Estimates, from a fitted model

For each compound: ML-estimated index n; ML-estimated bandgap [electron-volts]; ML-estimated room-temperature thermal conductivity [W/mK]
GeH8Cl6N2 is 1.6, 4.69, 1.16
Rb3MoS4I is 2.0, 2.45, 0.80
Ba3Tb4Nd2Sn2O16 is 2.0, 4.40, 1.61
CaHoTiFeO6 is 2.3, 2.03, 2.62
NaCrH2CO5 is 1.7, 3.44, 2.37
AsH4VO3 is 2.0, 2.48, 2.16
Rb0.96Cs0.04HSeO4 is 1.5, 5.05, 1.13
NaTa0.01Cr0.99Si2O6 is 1.8, 3.67, 5.4
ordered CsBr0.75Cl0.25 is 1.7, 7.16, 0.73
La2Gd2RuO8 is 2.3, 1.44, 1.53
RbLiSeO4 is 1.5, 5.35, 1.38
Tb3AuO6 is 2.2, 2.47, 2.66
NaAlLi3BV2O10 is 1.8, 3.57, 2.74
Nd3Al5O12 is 1.9, 5.88, 8.3
Ca3Mn3Fe2O12 is 2.4, 1.28, 4.18
Rb2LiZrF6 is 1.4, 2.46, 1.16
KTa(GeN3)3 is 2.1, 3.11, 5.7
TiSeO3 is 2.2, 2.84, 2.21
TiNi0.6Cd0.4O3 is 2.4, 2.57, 2.55
LiNaSeO4 is 1.5, 5.06, 1.98
NaTlC4N4 is 1.5, 5.47, 1.49
BaCdS2O6 is 1.7, 4.96, 1.49
Ba0.25Ca0.78Mn0.84Mg0.115Fe0.015C2O6 is 1.7, 4.41, 3.06
Ti3Zn3MoO12 is 2.2, 3.01, 2.06
Ca0.38Zn0.31Ba0.2945Sr0.0155H2 is 2.1, 3.36, 2.09
GeH7C3ClO5F is 1.5, 5.58, 1.60
Tl2CoTe2H12O14 is 1.8, 2.87, 1.01
Na1.2Y0.06Nb0.94Br6 is 2.2, 2.02, 0.61
CoPHO4 (P-1) is 1.7, 4.42, 3.17
NaGa(WO4)2 is 2.0, 4.06, 2.42
FeAg2Br4 is 2.1, 2.59, 0.472
(PH4)2IrF6 is 1.5, 5.74, 1.27